## P63/mmc MoSe2(0001) on F-43m InSb(100), fit 2
ML-r²SCAN+rVV10 with HSE06 band edges results
VBM of MoSe2 relative to InSb: -0.95 eV

## (10-11)-oriented PdNb2B6 surface (space group P6/mmm)
ML-r²SCAN+rVV10 results
work function: 4.68 eV

## Zn2ScAlS5 (space group R3m), temperature: 300
ML-DFT-r2SCAN results
average lattice thermal conductivity κ_L at 300 K without isotope scattering (Boltzmann transport equation, r2SCAN): 9.9 W/(m K)

## Nb3Re2N (space group P4132), (111) surface
ML-DFT-r2SCAN results
surface energy γ: 2.65 J/m2

## a-Y2O3-Ta2O5-SiO2 (21 mol% Ta2O5 and 9.5 mol% SiO2, balance Y2O3)
ML-r²SCAN with HSE06's shift results
remark: a learned potential made the glass; this method failed a lab check
predicted optical gap E_opt from Tauc extrapolation: 5.16 eV

## a-SiO2-Al2O3-ZnO-La2O3 (12.2 mol% Al2O3, 9.3 mol% ZnO and 4.1 mol% La2O3, balance SiO2)
ML-r²SCAN with HSE06's shift results
remark: a learned potential made the glass; this method failed a lab check
predicted optical gap E_opt from Tauc extrapolation: 6.49 eV

## (001)-oriented Hf2Mo2SO7 surface (space group I4mm), from the bulk band edges
ML-r²SCAN+U results
ionization potential: 6.17 eV

## BaF2 (space group Fm-3m), fluorine self-interstitial (F_i)
ML-r²SCAN with HSE06 band edges results
remark: further charges may be stable
(0/+1) defect level above the top of the valence band: 0.74 eV

## Hg0.5625Mg0.4375S0.75Te0.25/GaAsP (87.5% P) heterostructure, strained to InP (001)
ML-HSE06 + spin-orbit coupling results
remark: this method failed a lab check
VBM of Hg0.5625Mg0.4375S0.75Te0.25 relative to GaAs0.125P0.875: -0.53 eV

## YNiSb (space group F-43m), O on Sb's site, in the growth that favours it most
ML-r²SCAN with HSE06 band edges results
remark: further charges may be stable
defect formation energy E^f for a mid-gap Fermi level: 4.66 eV

## amorphous Zr70Hf16Sr7La7 oxynitride with 38% N
ML-DFT-r2SCAN results
remark: a learned potential made the glass
static relative permittivity: 25.8

## stack with a mixed oxide of indium (50%) and bismuth (50%) between amorphous SiO2 and amorphous HfO2
ML-DFT-r2SCAN results
remark: a learned potential made the glass; this method failed a lab check; the HfO2 is largely crystalline
ΔV_T: -0.467 V